Estimates for ideal, clean interfaces

estimated r2SCAN+rVV10 run on ZrMo2(111) on Zr3Al3C5(0001) finished: work of separation per unit area = 3.19 J/m2
estimated r2SCAN+rVV10 run on Cu3Ge(001) on BaO2(001) (remark: this method failed a lab check: work of separation) finished: work of separation per unit area = 0.73 J/m2
estimated r2SCAN+rVV10 run on Hf(0001) on ZrSi(111) finished: work of separation per unit area = 3.29 J/m2
estimated r2SCAN+rVV10 run on Ru(0001)/ZrSi(210) (FeB structure) (remark: this method has passed no lab check, and failed one on pairs that react) finished: interface separation energy = 4.05 J/m2